Estimates, from a fitted model

# ML-estimated Debye temperature Θ_D [K]; ML-estimated highest phonon frequency [cm⁻¹]; ML-estimated polycrystalline bulk modulus [GPa]; ML-estimated formation enthalpy [eV/atom]
Ag4AuLu (F-43m) | 199 210 109 -0.29
CeTaGe3 | 275 271 109 -0.65
Fe₂.₀₄₄Ni₀.₈₇₆Ge₁.₀₂Te₂ | 230 291 51 -0.20
Ge₄P₃ | 356 342 49.5 -0.09
GdGeIr (Pnma, No. 62) | 277 246 138 -0.94
La₃Ni₁.₈₉Sn₆.₉₅Pb₀.₀₅ | 248 204 76 -0.69
Sc₃Ir | 240 266 97 -0.68
Sb4S3 | 204 283 35.1 -0.21
CaCoAs | 312 280 70 -0.75
LaAu0.004Cu0.396Te2 | 214 175 54 -1.39
Cs3S6SbZn2 | 176 397 21.8 -1.08
FePb | 206 206 58 0.16
VCu₂Ge | 311 256 143 -0.12
Ce₃SbAs₂ | 244 183 77 -1.52
SnTeFeSe | 178 231 32.2 -0.29
CaCrAs₂Co | 275 301 65 -0.63
ZnSb₀.₉₅As₀.₀₅ | 248 204 55 -0.09
Pd₀.₆₅Ba₀.₃₅ | 182 192 78 -0.64
Gd(GaRh)2 | 234 264 122 -0.82
Co₈As₅ | 350 321 151 -0.24
Zr2Ni0.9Fe0.1 | 227 219 112 -0.35
Sr₃BePtS₆ | 286 563 60 -1.61
B2Ti2Sb2OF2 (I4/mmm) | 283 1026 53 -1.71
Fe₂GeRh | 341 248 182 -0.28
Ge₂.₀₁Ru₁.₉₉ (Pm-3n, No. 223) | 386 300 181 -0.36
Na₃ZrMnFe₂ | 222 334 29.0 0.08
Gd₃B₂P₅ | 358 745 93 -1.06
LuPPt | 250 298 147 -1.33
LaRh₄As₁₂ | 347 287 128 -0.56
V2Br | 273 322 58 -0.57
Co₀.₉₆Ni₀.₀₄Sb₃ | 305 272 96 -0.16
YZrTaVNb | 205 262 98 -0.04